Read every value below as a machine-learned estimate of what the stated method would give, not as a calculation or measurement. Some random noise has been added.

The estimated r2SCAN functional places the interface segregation energy for one Se atom in place of a host Si atom at the interface of SiGe(001) with an overlayer of TiSi (remark: an idealized interface) at about -2.2 eV.
Estimated minimum segregation energy (interface minus semiconductor interior, at the most favourable site) for one Mn atom in an interstitial position at the interface between LaGa2 and Si(001) (remark: an idealized interface) (estimated r2SCAN): -1.94 eV.
In the case of B on a host lattice site at the interface of Si(001) with an overlayer of V2B3 (relaxed from COD 1510956) (remark: an idealized interface), the dopant segregation energy (best interface site relative to the semiconductor interior, negative if the interface is preferred) from estimated r2SCAN is -1.32 eV.
For interstitial Mn at an interface site in the HfSi2/SiGe(001) stack (remark: an idealized interface), the segregation energy per dopant atom expected from estimated r2SCAN is -2.70 eV.
Method: estimated r2SCAN; property: interface segregation energy; structure: Mg substituting for Si at the interface that SiGe(110) forms with HfSn (remark: an idealized interface); value: -2.5 eV.
Question: For the Zr_i defect at the buried interface of NbCr2 (relaxed from COD 1524739)-covered Si(111) (remark: an idealized interface), what is the energy of segregation (dopant at the optimal interface site minus dopant in the semiconductor) in estimated r2SCAN? Answer: -2.9 eV.
Note on Ti at an interstitial site sitting between the PdAs2 film and the Si(001) surface (remark: an idealized interface): dopant segregation energy with estimated r2SCAN is about -2.43 eV.
Entry for S occupying one Si site in the interfacial region of Pd2Ge/Si(111) (remark: an idealized interface): estimated r2SCAN segregation energy (energy change on moving the dopant from inside the semiconductor to its most stable interface site) = -1.4 eV.
In estimated r2SCAN, the segregation energy (energy change on moving the dopant from inside the semiconductor to its most stable interface site) associated with an extra Cu atom between lattice sites sitting between the Pd (fcc) film and the Si(110) surface (remark: an idealized interface) is -1.2 eV.
